Q: What does ML-r²SCAN give for Zn₂BeO₃ (116) in No. 115?
A: The ionization potential is 6.17 eV.

Q: What does ML-r2SCAN+rVV10 give for the face-centered cubic Al (111)/hexagonal YCu₅ (101̄0) interface, fit 2 (remark: this method failed a lab check)?
A: The work of separation W_sep is 2.67 J/m^2.

Q: What does ML-r2SCAN+rVV10 with HSE06 band edges give for Fdd2 Sr3P4(010) on P-3m1 SrZn2As2(10-11)?
A: The ΔEv (Sr₃P₄ relative to SrZn₂As₂) is -0.66 eV.

Task: estimate the ML-r2SCAN+rVV10 with HSE06 band edges result for the trigonal GaPO₄ (0001)/hexagonal GaS (0001) heterojunction.
Answer: ΔEv (GaPO₄ relative to GaS) -2.08 eV

Task: estimate the ML-HSE result for a magnesium-for-scandium substitution (MgSc) in Na₃Li₆Y₄ScNi₂Sb₈ in No. 1 (remark: further charges may be stable).
Answer: (0/-) CTL above the VBM 0.02 eV

Task: estimate the ML-r2SCAN+rVV10 with HSE06 band edges result for C on Sn's site in CsAgSn4 in P212121 (remark: further charges may be stable).
Answer: (0/-) CTL above the VBM 0.55 eV

Q: What does ML-r2SCAN+U and HSE06 give for Cs₂Co(SO₄)₂·6H₂O Tutton's salt?
A: The low-frequency dielectric constant is 5.96.

Task: estimate the ML-r²SCAN result for YB₁₂ on top of Si (111).
Answer: interface energy 1.40 J/m^2

Q: What does ML-r²SCAN give for ZrBe₅CuIrAu in No. 107?
A: The elastic shear modulus is 84 GPa.

Q: What does ML-r2SCAN+rVV10 with HSE06 band edges give for the monolayer MoS₂/Nb (110) interface (remark: this method failed a lab check)?
A: The ΦBn is 0.80 eV.

Q: What does ML-r2SCAN with HSE06's shift give for melt-quenched amorphous SiO₂–Al₂O₃–TiO₂ (80.7 mol% SiO₂, 13.6 mol% Al₂O₃, 5.7 mol% TiO₂) (remark: a learned potential made the glass; this method failed a lab check)?
A: The estimated optical gap E_opt from Tauc extrapolation is 4.75 eV.

Q: What does ML-HSE give for a chromium-for-indium substitution (CrIn) in In₆WO₁₂ in No. 148 (remark: further charges may be stable)?
A: The (+/0) CTL above the VBM is 1.69 eV.

Task: estimate the ML-r²SCAN result for MgCd₂O₃ in No. 36.
Answer: incompressibility 113 GPa

Task: estimate the ML-r²SCAN result for a BiCa/a-Al₂O₃ gate stack, interfacial oxygen 7 nm⁻² (remark: a learned potential made the glass).
Answer: W_sep (unrelaxed) 2.59 J/m^2

Q: What does ML-r2SCAN+rVV10 give for Ag (111)/B-terminated aluminium diboride-structured ScB₂ (0001) (remark: this method failed a lab check)?
A: The work of separation W_sep is 2.90 J/m^2.

Task: estimate the ML-r2SCAN+rVV10 result for Cd₈Zn₃RhTe₁₂ in No. 1.
Answer: incompressibility 45.9 GPa